{"formula": "non-crystalline Hf₀.₄₉Al₀.₃₃Ta₀.₁₈O₁.₉₂₅", "xc": "ML-DFT-r2SCAN", "remark": "a learned potential made the glass", "static relative permittivity": 15.8}
{"formula": "In₂PtSr₅", "sg": "Pbam", "xc": "ML-DFT-r2SCAN", "plasma frequency [eV]": 2.00}
{"formula": "Rh₄Y₃CaO₁₂", "sg": "Pm", "xc": "ML-DFT-HSE06", "estimated band gap [eV]": 0.09}
{"formula": "C10H8CoN8O2", "sg": "P-1", "xc": "ML-DFT-r2SCAN", "conduction-band effective mass [m_0]": 12.2}
{"formula": "Cu₂Fe₃Ga₃CdO₁₂", "sg": "P1̄", "xc": "ML-r2SCAN+U", "conduction-band effective mass [m_0]": 9.1}
{"formula": "2L-AlSiS₃", "xc": "ML-r2SCAN+rVV10", "remark": "this method failed a lab check", "reversible work of separation per unit interface area [J/m2]": 0.246}
{"formula": "Sr4CaO5", "sg": "I4/m", "case": "F on O's site, in the growth that favours it most", "xc": "ML-r2SCAN with HSE06 band edges", "remark": "further charges may be stable", "ΔH_f (E_F = E_VBM + E_g/2) [eV]": -1.18}
{"formula": "monolayer ZrSe₃/AuAl₂(111) interface", "xc": "ML-r2SCAN+rVV10", "energy per unit area to separate the interface into unrelaxed slabs [J/m2]": 1.47}
{"formula": "Ru(0001)/MoSi₂(001) (molybdenum disilicide type)", "xc": "ML-r2SCAN+rVV10", "remark": "this method failed a lab check", "interfacial cleavage energy [J/m2]": 4.87}
{"formula": "InGaP (87.5% In)/InGaAs (87.5% In) heterojunction on InP(001)", "xc": "ML-HSE06 + SOC", "remark": "this method failed a lab check", "conduction band step from the first layer to the second layer [eV]": -0.48}
{"formula": "AlGa₂Na₃O₆", "sg": "C2/m", "xc": "ML-r2SCAN+U", "bulk modulus [GPa]": 142}
{"formula": "Mg8Si7TcAs16", "sg": "R3m", "xc": "ML-r2SCAN+rVV10", "bulk modulus [GPa]": 66}
{"formula": "ErAsO₄", "sg": "I4₁/amd", "case": "oxygen self-interstitial, in the growth limit that most favours this defect", "xc": "ML-r2SCAN with HSE06 band edges", "remark": "further charges may be stable", "ΔH_f (E_F = E_VBM + E_g/2) [eV]": 3.30}
{"formula": "PuDyCuSe3", "sg": "Cmcm", "case": "Cu migration by the vacancy mechanism, charge: 1, path: the easiest", "xc": "ML-r2SCAN+rVV10 on a learned potential's paths", "migration energy barrier [eV]": 1.30}
{"formula": "Ca40C8Se5N12", "sg": "Cmm2", "case": "(001) surface", "xc": "ML-DFT-r2SCAN", "VBM depth below vacuum [eV]": 2.71}
{"formula": "interface between crystalline HfTi and amorphous Al₂O₃", "xc": "ML-DFT-r2SCAN", "remark": "a learned potential made the glass", "work per unit area to separate the interface without relaxation [J/m2]": 4.25}
{"formula": "Zr", "sg": "P63/mmc", "case": "dilute Au solute", "xc": "ML-DFT-r2SCAN", "solution energy E_sol (elemental solute reference) [eV]": -0.70}
{"formula": "amorphous Y2Zr2O7 on Ge", "xc": "ML-r2SCAN with hybrid band edges", "remark": "a learned potential made the glass; this method failed a lab check", "conduction band step from the semiconductor to the insulator [eV]": 2.44}
{"formula": "Mn₂In₂O₇", "sg": "Fd3̄m", "case": "oxygen vacancy (Vac_{O}) diffusion, ion charge: -2, path: the easiest", "xc": "ML-r2SCAN+U on a learned potential's paths", "migration energy barrier [eV]": 0.83}
{"formula": "HoRh(110) [Pm3̄m]/GaN(101̄0) [P6₃mc], fit 2", "xc": "ML-r2SCAN+rVV10 with HSE06 band edges", "remark": "this method failed a lab check; 4f levels left out", "E_c − E_F at the interface [eV]": 1.03}
{"formula": "P63mc GaN(11-20) on F-43m InAs(110)", "xc": "ML-r2SCAN+rVV10 with HSE06 band edges", "valence band step from the substrate to the film [eV]": -1.38}
{"formula": "LiF(100) [Fm3̄m] on a TiPtSn(100) [F4̄3m] substrate, fit 2", "xc": "ML-r2SCAN+rVV10 with HSE06 band edges", "valence band step from the substrate to the film [eV]": -5.55}
{"formula": "GaAg₂GeSe₄", "sg": "I4̄", "xc": "ML-r2SCAN+rVV10", "shear modulus [GPa]": 9.4}
{"formula": "amorphous Sb56Ge7Te37", "xc": "ML-r2SCAN+rVV10", "remark": "a learned potential made the glass", "formation energy E_f [eV/atom]": 0.07}
{"formula": "Sr₄BaSi₂N₆", "sg": "C2/m", "case": "(201̄) slab", "xc": "ML-DFT-r2SCAN", "surface energy γ [J/m2]": 0.79}
{"formula": "Ni₅MgP", "sg": "P4/mmm", "case": "Mgᵢ diffusion, path: the easiest", "xc": "ML-r2SCAN on a learned potential's paths", "migration energy barrier [eV]": 0.90}
{"formula": "CuPd(110)/PbWO₄(001) (scheelite type)", "xc": "ML-r2SCAN+rVV10", "remark": "this method failed a lab check", "interfacial cleavage energy [J/m2]": 0.84}
{"formula": "non-crystalline Hf₀.₈₈Al₀.₀₇Ga₀.₀₅O₁.₉₄", "xc": "ML-DFT-r2SCAN", "remark": "a learned potential made the glass", "static relative permittivity": 18.1}
{"formula": "interface between ScAl and amorphous Al₂O₃", "xc": "ML-DFT-r2SCAN", "remark": "a learned potential made the glass; this method failed a lab check", "effective gate work function φ_m,eff [eV]": 3.56}
{"formula": "amorphous As27Ge6Se67", "xc": "ML-r2SCAN+rVV10", "remark": "a learned potential made the glass", "density (d) [g/cm³]": 4.32}
{"formula": "NbSe₂(0001) [P6₃/mmc]/HfO₂(101̄) [P2₁/c] stack", "xc": "ML-r2SCAN+rVV10", "remark": "this method failed a lab check", "work of separation (WoS) [J/m2]": 0.48}
{"formula": "Sr8IrAu2", "sg": "C2/m", "xc": "ML-r2SCAN+rVV10", "bulk modulus [GPa]": 19.7}